La4AcTe3 (space group Pmmm) was studied in ML-r2SCAN+rVV10, where its product of resistivity and electron mean free path along the least favourable axis equals 21.2 ×10⁻¹⁶ Ω m².
Ta3Co2Ni4 (space group I4/mmm) was studied in ML-r2SCAN, where its product of resistivity and electron mean free path along the least favourable axis equals 54 ×10⁻¹⁶ Ω m².
Al₅PtSc (space group P4/mmm, no. 123) was studied in ML-r2SCAN, where its product of resistivity and electron mean free path along the least favourable axis equals 27.7 ×10⁻¹⁶ Ω m².
Within ML-r2SCAN, CaSmZnCu3 (space group P4/m) is found to have a product of resistivity and electron mean free path along the least favourable axis of 19.5 ×10⁻¹⁶ Ω m².
Within ML-r2SCAN, PdLa₂Ca (space group R3m, no. 160) is found to have a product of resistivity and electron mean free path along the least favourable axis of 36.0 ×10⁻¹⁶ Ω m².
Within ML-r2SCAN, Ga₄Zn₃AgBi₂ (space group P-4m2, no. 115) is found to have a product of resistivity and electron mean free path along the least favourable axis of 32.6 ×10⁻¹⁶ Ω m².
Pd₂Zr₉Hf (space group P4/mmm, no. 123) was studied in ML-r2SCAN, where its product of resistivity and electron mean free path along the least favourable axis equals 18.5 ×10⁻¹⁶ Ω m².
Within ML-r2SCAN, RhPt₅Pd₅Al (space group Pm, no. 6) is found to have a product of resistivity and electron mean free path along the least favourable axis of 12.5 ×10⁻¹⁶ Ω m².
CaRa₁₄Ba (space group P4/mmm, no. 123) was studied in ML-r2SCAN, where its product of resistivity and electron mean free path along the least favourable axis equals 67 ×10⁻¹⁶ Ω m².
In₄Rh₂Sc₅ (space group Pbam, no. 55) was studied in ML-r2SCAN, where its product of resistivity and electron mean free path along the least favourable axis equals 43.3 ×10⁻¹⁶ Ω m².
Within ML-r2SCAN+rVV10, NiPd₃Ba₂Sb₄ (space group P-4m2, no. 115) is found to have a product of resistivity and electron mean free path along the least favourable axis of 55 ×10⁻¹⁶ Ω m².
Within ML-r2SCAN+rVV10, RhPd₃Al₂₀O₄₈ (space group Pm, no. 6) is found to have a product of resistivity and electron mean free path along the least favourable axis of 522 ×10⁻¹⁶ Ω m².
Within ML-r2SCAN, Y2Mg2Ni (space group I4/mmm) is found to have a product of resistivity and electron mean free path along the least favourable axis of 23.5 ×10⁻¹⁶ Ω m².
Within ML-r2SCAN, GaMn₅V₄ (space group P4/mmm, no. 123) is found to have a product of resistivity and electron mean free path along the least favourable axis of 44.6 ×10⁻¹⁶ Ω m².
Al₂Ru₂CoTi (space group P-3m1, no. 164) was studied in ML-r2SCAN, where its product of resistivity and electron mean free path along the least favourable axis equals 19.5 ×10⁻¹⁶ Ω m².
Within ML-r2SCAN, SiNi2Pt (space group P4/mmm) is found to have a product of resistivity and electron mean free path along the least favourable axis of 30.3 ×10⁻¹⁶ Ω m².
RuLaSi (space group P4/nmm, no. 129) was studied in ML-r2SCAN+rVV10, where its product of resistivity and electron mean free path along the least favourable axis equals 17.8 ×10⁻¹⁶ Ω m².
Within ML-r2SCAN, Mn₃V₂In (space group P4/mmm, no. 123) is found to have a product of resistivity and electron mean free path along the least favourable axis of 41.0 ×10⁻¹⁶ Ω m².
Au₁₁Pd₅Zn₄Sc₆La₂ (space group Cmmm, no. 65) was studied in ML-r2SCAN, where its product of resistivity and electron mean free path along the least favourable axis equals 29.2 ×10⁻¹⁶ Ω m².
Within ML-r2SCAN, BaPdCu2 (space group R3m) is found to have a product of resistivity and electron mean free path along the least favourable axis of 32.8 ×10⁻¹⁶ Ω m².
Within ML-r2SCAN+U, W₄V₅Eu₃CaO₂₄ (space group Imm2, no. 44) is found to have a product of resistivity and electron mean free path along the least favourable axis of 214 ×10⁻¹⁶ Ω m².
Within ML-r2SCAN, Y₉Mg₃Ge₁₄Ir₂₁Ru (space group C2, no. 5) is found to have a product of resistivity and electron mean free path along the least favourable axis of 66 ×10⁻¹⁶ Ω m².
Within ML-r2SCAN, Nb₄MnC₂S₄ (space group P2/m, no. 10) is found to have a product of resistivity and electron mean free path along the least favourable axis of 122 ×10⁻¹⁶ Ω m².
Within ML-r2SCAN, SnIn₃Ni₂Sc₂ (space group Cm, no. 8) is found to have a product of resistivity and electron mean free path along the least favourable axis of 40.0 ×10⁻¹⁶ Ω m².